# Approximate values from a learned model for real and hypothetical materials

formula	space group	theory	vF,rms [×10⁵ m/s]
S7Y	Fm-3m	ML-r2SCAN meta-GGA	4.03
Li₂Na₅S₅	I4mm, tetragonal	ML-r2SCAN meta-GGA	3.21
Zn₇InPt₂	P3m1, trigonal	ML-r2SCAN meta-GGA	9.7
TaTi2VC3N4	P-3m1	ML-r2SCAN meta-GGA	3.36
Pu3GaPb2Se6	P-43m	ML-r2SCAN meta-GGA	0.93
U6Al3CrSiPt14	Pm	ML-r2SCAN meta-GGA	1.65
AlNi₃Ge	R3̄m, rhombohedral	ML-r2SCAN meta-GGA	4.20
NiRuB₄	Cmmm, orthorhombic	ML-r2SCAN meta-GGA	4.09
AuCu₂Y₄Sb₈	I4̄2m, tetragonal	ML-r2SCAN meta-GGA	8.0
CVMo₄	C2/m, monoclinic	ML-r2SCAN meta-GGA	5.76
Cu₃Co₂GaLa₂Ge₂	R3̄m, rhombohedral	ML-r2SCAN meta-GGA	2.75
FePuAgS₄	Imma, orthorhombic	ML-r2SCAN meta-GGA	1.20